Estimates, from a fitted model

Table. ML-estimated cell parameter a [ångströms].
K$_{2}$Si$_{5}$NiO$_{12}$ (No. 230) = 9.2
Ti$_{2}$Pr$_{2}$O$_{7}$ (No. 227) = 9.7
Mn0.13Co0.87 (Im-3m) = 4.18
CoHS (No. 187) = 4.02
Sm$_{2}$Fe$_{2}$O$_{7}$ (No. 227) = 8.4
BaV$_{4}$Ag$_{2}$O$_{12}$ (No. 125) = 9.5
Na2GeSeO6 (R3) = 5.30
Li9N0.78S3.22 (Pm-3m) = 5.47
RhHfSi (P4/nmm) = 6.25
Pr$_{4}$Si$_{3}$S$_{12}$ (No. 161) = 11.1
Ba$_{0.67}$Eu$_{0.33}$Ge$_{3}$Pt (No. 107) = 5.21
CeH2B2C (I4/mmm) = 4.51
MgRh$_{2}$S$_{4}$ (No. 227) = 10.1
Cd0.07Mg0.93CO3 (R-3c) = 4.75
Nd$_{3}$MnGaS$_{7}$ (No. 173) = 10.0
Cu$_{2}$Mo$_{2}$Pr (No. 139) = 5.22
LaSr$_{2}$TaO$_{6}$ (No. 225) = 6.4
Tb2CCl2 (P-3m1) = 3.70
AlS$_{2}$NO$_{6}$ (No. 122) = 8.1
Ga$_{2}$As$_{2}$O (No. 194) = 4.41
GdAlGa (No. 191) = 4.25
Ag$_{3}$SBr$_{0.3}$I$_{0.7}$ (No. 221) = 8.2
Mo$_{0.98}$Rh$_{0.02}$S$_{2}$ (No. 194) = 3.12
Sr$_{3}$CuIr$_{2}$O$_{9}$ (No. 194) = 5.22